A fitted model's guesses for possibly hypothetical materials.

With ML-r2SCAN+rVV10, we obtain for a (001)-oriented CdCuCsS₂ surface (space group Cmme) (from the bulk band edges) a valence band maximum below the vacuum level of 2.94 eV. Calculations on the single-layer GeS/CoSi₂(111) interface with ML-r2SCAN+rVV10 with HSE06 band edges (remark: this method failed a lab check) yield an n-type SBH of 1.29 eV. With ML-r2SCAN+rVV10, we obtain for MgSr₂Te₂O (space group Imm2) (at 300 K) a phonon thermal conductivity of the isotopically pure crystal of 2.48 W m⁻¹ K⁻¹. Calculations on the interface of Cd₀.₈₁₂₅Hg₀.₁₈₇₅Se with GaSb₀.₆₈₇₅As₀.₃₁₂₅ on GaSb(001) with ML-HSE06+SOC (remark: this method failed a lab check) yield a valence band offset Ev(Hg₀.₁₈₇₅Cd₀.₈₁₂₅Se) − Ev(GaAs₀.₃₁₂₅Sb₀.₆₈₇₅) of -1.15 eV. Calculations on a CaCl₂(010)/CuGaS₂(101) stack with ML-r2SCAN+rVV10 (remark: this method failed a lab check) yield a work of separation W_sep of 0.50 J/m^2. With ML-HSE06, we obtain for Cs₄H₂BrCl (space group P2/m) a predicted band-gap energy of 4.09 eV. Calculations on Mg₃SiGe₃O₁₁ (space group Imm2) with ML-r2SCAN yield a predicted band-gap energy of 3.54 eV. Calculations on a N substitutional on S (NS) in arsenopyrite FeAsS with ML-r2SCAN with HSE06 band edges (remark: further charges may be stable) yield an acceptor ionization energy (0/−) of 0.86 eV. With ML-r2SCAN with HSE06 band edges, we obtain for interstitial O in BaCdOS (space group I-4m2) (remark: further charges may be stable) an acceptor ionization energy (0/−) of 1.72 eV. Calculations on the amorphous Mg₀.₇Ta₀.₃O₁.₄₅/Ge heterojunction with ML-r2SCAN with hybrid band edges (remark: a learned potential made the glass; this method failed a lab check) yield a conduction band offset Ec(Mg₀.₇Ta₀.₃O₁.₄₅) − Ec(Ge) of 2.63 eV. Calculations on a PrH₂(110)/hexagonal CdSe(101̄0) stack with ML-r2SCAN+rVV10 (remark: this method failed a lab check) yield a work of separation W_sep of 1.19 J/m^2. Calculations on ScGa₂/InAlAs₂(110) with ML-r2SCAN with HSE06 band edges (remark: this method failed a lab check) yield an n-type SBH of 0.37 eV. Calculations on the interface of Cd₀.₆₂₅Zn₀.₃₇₅Se with Al₀.₆₈₇₅In₀.₃₁₂₅As on InP(001) with ML-HSE06+SOC (remark: this method failed a lab check) yield a valence band offset Ev(Zn₀.₃₇₅Cd₀.₆₂₅Se) − Ev(In₀.₃₁₂₅Al₀.₆₈₇₅As) of -0.58 eV. With ML-HSE06, we obtain for a (202̄1)-oriented AlTe surface (space group P6̄m2) (from the bulk band edges) a valence band maximum below the vacuum level of 5.20 eV. With ML-r2SCAN, we obtain for a neutral O vacancy in Ba2PtTiGe2O10 (space group Pc) (O-rich) a formation enthalpy of 2.09 eV. Calculations on Pt₆BaSi₄ (space group P1) with ML-r2SCAN yield a B0 of 144 GPa.